A machine-learned model estimated all of the following values to approximate the stated functional; they are not calculations or measurements. Some random noise has been added.

Question: For a single S interstitial at the Ir2Si/SiGe(110) interface (remark: an idealized interface), what is the interfacial segregation energy in surrogate r2SCAN? Answer: -2.6 eV.
The surrogate r2SCAN bulk-to-interface segregation energy for substitutional S on the Ge site at the boundary between Ge(001) and a film of amorphous Al2Si2O7 (remark: an idealized interface; a learned potential made the glass) is about -3.20 eV.
Surrogate r2SCAN segregation energy (final minus initial energy as the dopant leaves the semiconductor interior for the best interface site) for TaMoN (relaxed from COD 1525430) on Si(001) with Sb occupying one Si site at the interface (remark: an idealized interface): about -1.0 eV.
The predicted work of separation (relaxed separated slabs minus the joined interface, per unit area, with the impurity on its preferred side) for Pd(001) in contact with fluorite-type CdF2(111) across an interface containing N at a coverage of 0.53 ML (remark: not checked against measurements), using surrogate r2SCAN, is 0.4 J/m².
